Machine-learning estimates, not calculations

Task: estimate the surrogate r²SCAN+rVV10 result for Pm-3m PdCu3(100) on an I4/mmm NbPd3(001) substrate.
Answer: work of separation 3.92 J/m²

Task: estimate the surrogate r²SCAN+rVV10 result for a Na(110)/Si3N4(10−10) (α-silicon nitride structure) stack (remark: this method failed its lab check).
Answer: work of separation 1.55 J/m²